Estimates for ideal, clean interfaces

ML-predicted r²SCAN+rVV10 run on MnPt(001)/Pd3Te2(010) finished: ideal work of separation (W_sep) = 3.1 J m⁻²
ML-predicted r²SCAN+rVV10 run on Fm-3m TiC(100) on P4/mmm FePt(100) finished: ideal work of separation (W_sep) = 2.8 J m⁻²
ML-predicted r²SCAN+rVV10 run on YH2(111)/Li(110) finished: ideal work of separation (W_sep) = 0.9 J m⁻²
ML-predicted r²SCAN+rVV10 run on HfB2(10-11)/Hf5Te4(110) finished: ideal work of separation (W_sep) = 1.8 J m⁻²
ML-predicted r²SCAN+rVV10 run on MgAg(100)/tetragonal GeO2(100) (remark: this method failed a lab check: work of separation) finished: ideal work of separation (W_sep) = 2.1 J m⁻²
ML-predicted r²SCAN+rVV10 run on Cu(111)/NaF(100) (remark: this method failed a lab check: work of separation) finished: ideal work of separation (W_sep) = 0.4 J m⁻²
ML-predicted r²SCAN+rVV10 run on Fd-3m LaPt2(111) on Fd-3m Ge(100) (remark: this method failed a lab check: work of separation) finished: ideal work of separation (W_sep) = 2.4 J m⁻²
ML-predicted r²SCAN+rVV10 run on LaNi2(100)/TiW(100) [bcc (100)] finished: ideal work of separation (W_sep) = 3.6 J m⁻²
ML-predicted r²SCAN+rVV10 run on TmAu(110)/rhombohedral Ga2O3(0001) (remark: this method failed a lab check: work of separation) finished: ideal work of separation (W_sep) = 2.4 J m⁻²
ML-predicted r²SCAN+rVV10 run on CuAu(101)/Ta5B6(010) finished: ideal work of separation (W_sep) = 3.7 J m⁻²
ML-predicted r²SCAN+rVV10 run on AcH2(111)/CuAu(101) finished: ideal work of separation (W_sep) = 2.1 J m⁻²
ML-predicted r²SCAN+rVV10 run on NbIr3(110)/CuInS2(110) (remark: this method failed a lab check: work of separation) finished: ideal work of separation (W_sep) = 2.8 J m⁻²
ML-predicted r²SCAN+rVV10 run on GaAs(111)A/KSmS2(0001) finished: ideal work of separation (W_sep) = 0.3 J m⁻²
ML-predicted r²SCAN+rVV10 run on Zr5Te6(11-20)/AgCd2GaS4(100) (remark: this method failed a lab check: work of separation) finished: ideal work of separation (W_sep) = 1.4 J m⁻²
ML-predicted r²SCAN+rVV10 run on V(110)/SrPd5(10-10) finished: ideal work of separation (W_sep) = 4.7 J m⁻²
ML-predicted r²SCAN+rVV10 run on Sb(01-15)/AlP(110) (remark: this method failed a lab check: work of separation) finished: ideal work of separation (W_sep) = 0.5 J m⁻²